A fitted model's guesses for known or invented materials:

Calculations on amorphous hafnium aluminum titanium oxide (Al/(Hf+Al+Ti) = 0.25, Ti/(Hf+Al+Ti) = 0.04) with ML-r2SCAN+rVV10 (remark: a learned potential made the glass) yield a density (d) of 8.1 g/cm³.
Calculations on Pt incorporated on the In sublattice in InAlN2 (space group I-42d) with ML-r2SCAN with HSE06 band edges (remark: further charges may be stable) yield a (1+/0) level relative to the valence band maximum of 1.2 eV.
With ML-r2SCAN, we obtain for amorphous Al64La19Y11Sc6 oxide (remark: a learned potential made the glass) a predicted bandgap energy with band tails included of 4.2 eV.
Calculations on MnNiSi2 (space group Immm) with ML-r2SCAN, quasi-harmonic to first order yield a mean linear thermal expansion coefficient at room temperature from r2SCAN of 10 ppm/K.
Calculations on Sr3Ta4O12 (space group Im-3m) with ML-r2SCAN yield a predicted bandgap energy of 0.0 eV.
Calculations on Pt3SeS2 (space group P42/mmc) with ML-HSE06 yield a predicted bandgap energy of 1.5 eV.
Calculations on Fm-3m Ca(100) on I4/mmm Pr2O2Te(101) with ML-r2SCAN+rVV10 with HSE06 band edges (remark: this method failed a lab check; 4f levels left out) yield an n-type SBH of 0.2 eV.
With ML-r2SCAN, we obtain for a-HfO2 with a Cr3Lu overlayer (remark: a learned potential made the glass; this method failed a lab check) a Φm,eff of 3.5 eV.